Machine-learning estimates, not calculations

- HoHg(110) (Pm-3m)/YTaO4(001) (P2/c) interface: ML-r2SCAN+rVV10 (remark: this method failed a lab check: work of separation) work of separation 1.68 J/m²
- V(100) (Im-3m)/YZn(100) (Pm-3m) interface: ML-r2SCAN+rVV10 work of separation 3.26 J/m²
- Ag(110) (Fm-3m)/GeF2(011) (P212121) interface: ML-r2SCAN+rVV10 (remark: this method failed a lab check: work of separation) work of separation 0.49 J/m²
- Im-3m Fe(111) on P-62m CaAgP(0001): ML-r2SCAN+rVV10 (remark: this method failed a lab check: work of separation) work of separation 1.65 J/m²
- SrSnO3(010) (Pnma)/KMgH3(100) (Pm-3m) interface: ML-r2SCAN+rVV10 work of separation 1.15 J/m²
- HfN(100) (Fm-3m)/NbN(100) (Fm-3m) interface: ML-r2SCAN+rVV10 work of separation 3.74 J/m²
- InGaO3(0001) (P63/mmc)/ScAlN2(100) (Pmc21) [wurtzite (11-20)] interface: ML-r2SCAN+rVV10 work of separation 2.85 J/m²
- PdCoO2(01-12) (R-3m)/CsF(100) (Fm-3m) interface: ML-r2SCAN+rVV10 (remark: this method failed a lab check: work of separation) work of separation 0.53 J/m²
- PtGe2(010) (Pnnm)/PtGe(011) (Pnma) interface: ML-r2SCAN+rVV10 work of separation 2.14 J/m²
- LiPb(11-20) (R-3m)/Pd2Si(10-10) (P-62m) interface: ML-r2SCAN+rVV10 work of separation 1.83 J/m²
- HfRu(111) (Pm-3m)/Sn2S3(101) (Pnma) interface: ML-r2SCAN+rVV10 (remark: this method failed a lab check: work of separation) work of separation 2.43 J/m²
- P63/mmc V2GaC(0001) on I4/mcm Nb5Si3(101): ML-r2SCAN+rVV10 work of separation 4.94 J/m²
- MoSi2(001) (I4/mmm)/TiAl3(001) (I4/mmm) interface: ML-r2SCAN+rVV10 work of separation 3.52 J/m²
- I4/m Nb21S8(100) on R-3 MgPSe3(0001): ML-r2SCAN+rVV10 (remark: this method failed a lab check: work of separation) work of separation 2.12 J/m²
- LaTaO4(001) (P21/c)/ZnSe(110) (F-43m) interface: ML-r2SCAN+rVV10 work of separation 0.86 J/m²
- Pd2Si(0001) with a TiAl(101) overlayer: ML-r2SCAN+rVV10 (remark: this method has passed no lab check, and failed one on pairs that react) work of separation 3.32 J/m²
- ZrS2(0001) (P-3m1)/ZrO2(101) (P42/nmc) interface: ML-r2SCAN+rVV10 work of separation 0.46 J/m²
- CaTi2O4(001) (Cmcm)/IrGe4(10-11) (P3121) interface: ML-r2SCAN+rVV10 work of separation 1.59 J/m²
- ThN(100) (Fm-3m)/C(110) (Fd-3m) interface: ML-r2SCAN+rVV10 (remark: this method failed a lab check: work of separation) work of separation 3.96 J/m²
- MgV2O6(001) (C2/m)/ZnO2H2(001) (P212121) interface: ML-r2SCAN+rVV10 work of separation 0.97 J/m²
- Cmcm HfSi2(010) on R-3m SnSb2Te4(0001): ML-r2SCAN+rVV10 (remark: this method failed a lab check: work of separation) work of separation 1.44 J/m²
- Nb3Au(100) (Pm-3n)/LaZn(100) (Pm-3m) interface: ML-r2SCAN+rVV10 work of separation 3.39 J/m²
- NbSi2(0001) (P6222)/PtCoO2(0001) (R-3m) interface: ML-r2SCAN+rVV10 work of separation 6.56 J/m²
- Ag(100) (Fm-3m)/Cu2CdGeTe4(001) (I-42m) interface: ML-r2SCAN+rVV10 (remark: this method failed a lab check: work of separation) work of separation 1.04 J/m²
- Bi3Se4(0001) (R-3m)/Ag(110) (Fm-3m) interface: ML-r2SCAN+rVV10 work of separation 0.78 J/m²
- NbC(110) with a Ga(010) overlayer: ML-r2SCAN+rVV10 (remark: this method has passed no lab check, and failed one on pairs that react) work of separation 2.8 J/m²
- I4/mmm Hf3Te2(001) on P4/mbm YB4(001): ML-r2SCAN+rVV10 work of separation 1.13 J/m²
- Sr(111) on Al-ended Nb2AlC(0001) (211 MAX structure): ML-r2SCAN+rVV10 (remark: this method has passed no lab check, and failed one on pairs that react) work of separation 1.72 J/m²
- NbSi2(0001) (P6222)/Hf(0001) (P63/mmc) interface: ML-r2SCAN+rVV10 work of separation 4.42 J/m²
- Im-3m Fe(100) on I-4m2 KGa3(112): ML-r2SCAN+rVV10 (remark: this method failed a lab check: work of separation) work of separation 2.28 J/m²
- ScB2(11-20) (P6/mmm)/PdSi(011) (Pnma) interface: ML-r2SCAN+rVV10 work of separation 4.06 J/m²
- Bi4O7(010) (P-1)/CdSe(11-20) (P63mc) interface: ML-r2SCAN+rVV10 work of separation 0.67 J/m²